ML-r²SCAN+U+rVV10 and HSE06 gives nickel dibromide (NiBr2) in P-3m1, #164 a static dielectric constant κ of 5.95.

ML-r²SCAN and r²SCAN+rVV10 gives BaZnS2 in Pmc21, #26 a static dielectric constant κ of 12.5.

ML-r²SCAN and r²SCAN+rVV10 gives Li3SbSe3 in Pna21 a static dielectric constant κ of 10.6.

ML-r²SCAN+U, with HSE06's ε∞ predicts that EuTi2B2O7 in P4/mcc, #124 has a static dielectric constant κ of 13.8.

ML-r²SCAN and r²SCAN+rVV10 gives La3Y10PSe21 in C2/c, #15 a static dielectric constant κ of 18.8.

ML-hybrid DFT (HSE06) predicts that Cd2AlTaO6 in R3, #146 has a static dielectric constant κ of 24.7.

ML-hybrid DFT (HSE06) gives Pb2GeTiO6 in R3m, #160 a static dielectric constant κ of 92.

ML-DFT (r2SCAN) gives SrZnAsF in P4/nmm, #129 a static dielectric constant κ of 15.9.

ML-DFT (r2SCAN) gives HgBe3O4 in Pna21, #33 a static dielectric constant κ of 11.9.

ML-DFT (r2SCAN) gives AgGe3TaO9 in P-6c2, #188 a static dielectric constant κ of 9.7.

ML-DFT (r2SCAN) gives Ca2NbO2(SeO3)2Br in P21, #4 a static dielectric constant κ of 13.2.

ML-r²SCAN and PBEsol+U predicts that La9AlGe3S21 in R3, #146 has a static dielectric constant κ of 17.9.

ML-DFT (r2SCAN) predicts that Ba3Gd2O5Br2 in I4/mmm, #139 has a static dielectric constant κ of 24.9.

ML-DFT (r2SCAN) gives SrLu2(P2O7)2 in P-1 a static dielectric constant κ of 8.5.

ML-r²SCAN and HSE06 gives Sr2Bi2O5 in Ima2 a static dielectric constant κ of 19.7.

ML-r²SCAN and r²SCAN+rVV10 predicts that Ni(OH3)Br3 in P3m1, #156 has a static dielectric constant κ of 6.6.